Machine-learning estimates, not calculations

Formula & Theory & Work of separation [J/m²] \\
\hline
orthorhombic CoGe$_{2}$(111)/fcc Cu(100) & ML-r2SCAN+rVV10 & 2.55 \\
cubic TiIr$_{3}$(100)/tetragonal Y$_{2}$BiO$_{2}$(001) & ML-r2SCAN+rVV10 & 3.82 \\